Machine-learning estimates, not calculations

ML-HSE06 predicts that Ti on Zn's site next to a vacancy of In in crystalline InGaZnO4, with Ga and Zn ordered in rows has a binding energy associated with Ti_Zn(+2) + v_In(-3) → Ti_Zn–v_In(-1) of 2.09 eV.
surrogate HSE06 predicts that the first-neighbour pair formed by the Li_i defect and substitutional W on the Hf site in polar orthorhombic HfO2 in Pca21 has a binding energy in the neutral charge state of 1.25 eV.
ML-estimated HSE06 gives the C_N-Fe_Al pair in wurtzite AlN a reaction energy gain for C_N(-1) + Fe_Al(-1) → C_N–Fe_Al(-2) of -0.71 eV.
ML-estimated HSE06 gives the 1NN complex of a single F atom replacing Ge with the Li_i defect in diamond-cubic Ge a E_B (neutral) of 1.34 eV.
ML-HSE06 predicts that the 1NN complex of an extra Li atom between lattice sites with O occupying one Si site in α-quartz SiO2 has a binding energy for E_F pinned at the conduction band's bottom of 2.48 eV.
surrogate HSE06 predicts that K on Ga's site next to Y on Ga's site in β-Ga2O3 has a fixed-charge binding energy (q = 0) of 0.32 eV.
ML-estimated HSE06 gives one Cl atom in an interstitial position adjacent to an interstitial Na atom in cubic Y2O3 in Ia-3 a binding energy (positive if they attract) (Fermi level at mid-gap) of 0.57 eV.
estimated HSE06 predicts that O on the C site next to a Pd atom occupying a C site in 4H-SiC has a neutral-state association energy of 2.43 eV.
ML-predicted HSE06 predicts that the Ag_Si-As_Si complex in c-Si has a binding energy evaluated at mid-gap of 0.84 eV.
estimated HSE06 gives C on O's site next to C on O's site in bixbyite Sc2O3 a binding energy (positive if they attract) (C_O(+4) + C_O(+4) → C_O–C_O(+8)) of -2.17 eV.
estimated HSE06 predicts that a nearest-neighbor pair of O on the S site and Mn substituting for Mo in bulk 2H-MoS2 has a binding energy, neutral complex from neutral partners of 0.09 eV.
surrogate HSE06 predicts that a complex of Sc on the Ga sublattice and the C_i defect at nearest-neighbour separation in wurtzite GaN in P63mc has a binding energy when E_F lies at mid-gap of 0.34 eV.
surrogate HSE06 predicts that K on W's site next to Sc on W's site in 2H-WS2 has a charge-conserving binding energy for K_W(-1) + Sc_W(-2) → K_W–Sc_W(-3) of 0.1 eV.
ML-HSE06 predicts that Mn on In's site next to Si on In's site in bixbyite In2O3 has a binding energy when E_F lies at mid-gap of 0.04 eV.
ML-HSE06 gives the As_O-N_i pair in hexagonal La2O3 in P-3m1 an energy gain upon As_O(+5) + N_i(+1) → As_O–N_i(+6) of 0.7 eV.
ML-predicted HSE06 predicts that one Zr atom in place of a host W atom as a nearest neighbour of Sr at a site normally held by W in 2H-WSe2 has a binding energy for Sr_W(-1) + Zr_W(-2) → Sr_W–Zr_W(-3) of -0.21 eV.
ML-HSE06 predicts that a N atom occupying a B site beside a Fe atom occupying a B site in bulk hexagonal BN has a fixed-charge binding energy for Fe_B(-1) + N_B(-1) → Fe_B–N_B(-2) of 1.2 eV.
ML-HSE06 predicts that substitutional Lu on the Ga site immediately neighbouring Ti at a site normally held by Ga in zinc-blende GaAs in F-43m has a stabilization energy of the pair in Lu_Ga(0) + Ti_Ga(0) → Lu_Ga–Ti_Ga(0) of 0.06 eV.
estimated HSE06 gives a Co interstitial paired with interstitial H in B1 MgO an energy gain upon Co_i(+1) + H_i(+1) → Co_i–H_i(+2) of 0.01 eV.
ML-predicted HSE06 predicts that a nearest-neighbor pair of a vacant Zr site and a Mg_Zr substitution in monoclinic ZrO2 in P21/c has a reaction energy gain for Mg_Zr(-2) + v_Zr(0) → Mg_Zr–v_Zr(-2) of 0.6 eV.
ML-predicted HSE06 gives substitutional boron on the indium sublattice paired with silicon on the gallium site in CuAu-I ordered InGaAs2 in P-4m2 (an ordered alloy) a binding energy of the +1 complex of -0.07 eV.
estimated HSE06 gives substitutional lithium on the aluminum sublattice paired with a lithium atom occupying an aluminum site in α-Al2O3 a fixed-charge binding energy (q = -2) of 0.5 eV.
estimated HSE06 predicts that In on Ti's site next to Mg on Ti's site in rutile (TiO2) has a complex binding energy for total charge -1 of 0.29 eV.
estimated HSE06 predicts that an extra, interstitial O atom beside Sn replacing a Ga atom in zinc-blende GaSb has a binding energy with the Fermi level at mid-gap of 0.01 eV.